A fitted model's guesses for known or invented materials (not calculations)

When Li5ReN4 [Pmmn, No. 59] is calculated with ML-r2SCAN shifted to the HSE06 gap, the birefringence Δn at 589 nm is 0.114. When BaPd3Sb2 [I-4] is calculated with ML-DFT (r2SCAN), the theoretical density is 8.18 g cm⁻³. We ran ML-r2SCAN+U and HSE06 on LuAl2O4 [Pm, No. 6] and found that its hydrostatic piezoelectric strain coefficient (magnitude) is 2.36 pC/N. When NbZrSn [P-6m2, No. 187] is calculated with ML-DFT (r2SCAN), the ρλ product along the best axis is 13.5 ×10⁻¹⁶ Ω m². When BaCuWO6 [C2, No. 5] is calculated with ML-DFT (r2SCAN), the compressional wave velocity is 4.53 km/s. When BiCuGe2S6 [C2/c, No. 15] is calculated with ML-r2SCAN+rVV10, the C12 is 27 GPa. We ran ML-r2SCAN+rVV10 on C10H7N3S2 [Pbcm, No. 57] (temp. 300 K) and found that its median phonon scattering time for heat-carrying modes is 4.7 ps. We ran ML-r2SCAN shifted to the HSE06 gap on La3ZnAu3SeO12 [Cmcm] and found that its birefringence Δn at 589 nm is 0.26. When a C_P center in BeIn4P4S [R3m, No. 160] (under the most favorable growth conditions for the defect) is calculated with ML-r2SCAN+rVV10 with HSE06 band edges (remark: further charges may be stable), the formation energy at the VBM for charge state -1 is 2.51 eV. When Sr2FeAsO6 [P4mm] is calculated with ML-r2SCAN+U, the maximum local spin magnetic moment μ_spin within a sphere is 3.85 Bohr magnetons. When a-HfAlOxNy (Hf:Al = 83:17, O:N = 90:10) is calculated with ML-r2SCAN+rVV10 (remark: a learned potential made the glass), the average cation CN is 6.04. When La4LuScGa6Pt8 [P1] is calculated with ML-DFT (r2SCAN), the reflectivity (550 nm) is 47.9 %. When Sc3GaSi3 [Imm2, No. 44] is calculated with ML-DFT (r2SCAN), the imaginary part of the dielectric function at 633 nm is 17.8. When Mg2Zr12MnMoN16 [I4/mmm, No. 139] is calculated with ML-DFT (r2SCAN), the phonon free energy at 298 K is 40 meV atom⁻¹. We ran ML-DFT (r2SCAN) on the (100) surface of SiNi2TeO3 [P2/m] and found that its predicted E_gap at the surface is 0.65 eV. When F-43m TbNiSb(110) on F-43m GaN(100) is calculated with ML-r2SCAN+rVV10, the interfacial dipole energy is -2.87 eV. When BaCu2Sn2 [I4/mmm, No. 139] is calculated with ML-DFT (r2SCAN), the maximum local spin magnetic moment μ_spin within a sphere is 0.27 Bohr magnetons. We ran ML-DFT (r2SCAN) on Co2Au2CuPt2 [P63/mmc, No. 194] and found that its spin polarization at EF is -38 %. When the (011) surface of YP7 [P21/c, No. 14] is calculated with ML-DFT (r2SCAN), the mean in-plane tensile surface stress is 0.73 N/m. When ScPtAs [F-43m, No. 216] is calculated with ML-DFT (r2SCAN), the σ_abs/V for a small spherical nanoparticle in water at λ = 400–700 nm is 8.44 μm²/μm³. We ran ML-r2SCAN+U on Mg12Mn15As4O46 [P21, No. 4] (temp. 300 K) and found that its heat-capacity-weighted anharmonic phonon linewidth as a percentage of frequency is 1.67. We ran ML-DFT (r2SCAN) on La2AlWN5 [P1, No. 1] (temp. 300 K) and found that its Λ_median of heat-carrying phonons is 49 nm. When GeBi2Te4 [R3m] is calculated with ML-r2SCAN+rVV10, the conduction-band effective mass parallel to the ab plane is 0.218 m0. We ran ML-DFT (r2SCAN) on Ti4Ir3Cu [Fmmm, No. 69] and found that its imaginary dielectric function ε2 (interband only) at 1 eV is 40.3. When Sc2Fe3Co4Pt7 [R3, No. 146] is calculated with ML-DFT (r2SCAN), the spin polarisation of the current is 59 %. When Y2Ni9Cu [P4/mmm, No. 123] is calculated with ML-DFT (r2SCAN), the imaginary dielectric function ε2 (interband only) at 0.75 eV is 55. We ran ML-r2SCAN+rVV10 on CsBa4P3 [P4/mmm, No. 123] and found that its E_coh per atom is 3.56 eV atom⁻¹. When LiGa8BiH16C10 [Amm2, No. 38] (temp. 300 K) is calculated with ML-DFT (r2SCAN), the lattice thermal diffusivity is 2.11 mm²/s. We ran ML-r2SCAN+U on MgBe2V2O8 [P-3, No. 147] (temp. 300 K) and found that its heat-capacity-weighted anharmonic phonon linewidth as a percentage of frequency is 1.29. We ran ML-DFT (r2SCAN) on MgCo2Ni3 [Cmmm] and found that its max. atomic moment is 2.00 Bohr magnetons. When YHfPd [P4/nmm] is calculated with ML-DFT (r2SCAN), the density of electronic states at εF is 0.86 per eV per atom. We ran ML-hybrid DFT (HSE06) on K3TmY2Te6 [C2/m] (remark: 4f levels left out) and found that its predicted band gap including spin-orbit coupling is 1.72 eV.